# A fitted model's guesses for possibly hypothetical materials (not first-principles results)

Crystal  Symmetry  Case  Theory  Work function [eV]
Nb4C3  C2/c  (100) surface  ML-r2SCAN+rVV10  4.11
(010)-oriented Sr3AuZn3 surface  C2/m  -  ML-r2SCAN  2.81
(20-21)-oriented Sr3CaLa5Sc15 surface  P6/mmm  -  ML-r2SCAN+rVV10  3.04
Fe2NiGa2  P4/mbm  (211) surface  ML-r2SCAN  4.56
(01-12)-oriented Bi3Sb9Te8 surface  R-3m  -  ML-r2SCAN+rVV10  4.37
Li2NbSi3  Immm  (001) surface  ML-r2SCAN  3.41
(110)-oriented AlGeSe4 surface  I-42m  -  ML-r2SCAN+rVV10  5.55
(114)-oriented HfZrTaAl surface  P4/nmm  -  ML-r2SCAN  4.04
(100)-oriented La3Ni4Zn2 surface  C2/m  -  ML-r2SCAN  2.65
(101)-oriented YCoAg7Po6Au surface  Imma  -  ML-r2SCAN  4.67
(111)-oriented SmTiPd6 surface  P4/mmm  -  ML-r2SCAN  4.05
(10-1)-oriented MgAs2 surface  C2/m  -  ML-r2SCAN+rVV10  4.48